Surrogate-model predictions

| Formula | Theory | Remark | Work of separation W_sep [J m⁻²] |
|---|---|---|---|
| hexagonal AlB2(10-11)/tetragonal Pb2ZrTiO6(100) [perovskite (110)] interface | ML-predicted r2SCAN+rVV10 | this method failed a lab check: work of separation | 1.8 |
| cubic FeNi3(110)/tetragonal ZrO2(001) interface | ML-predicted r2SCAN+rVV10 | this method failed a lab check: work of separation | 1.8 |
| spinel Co3O4(100)/monoclinic Ga2Se3(010) interface | ML-predicted r2SCAN+rVV10 | - | 1.6 |
| Fm-3m Pt(111) on P63/mmc MnBi(10-10) | ML-predicted r2SCAN+rVV10 | - | 3 |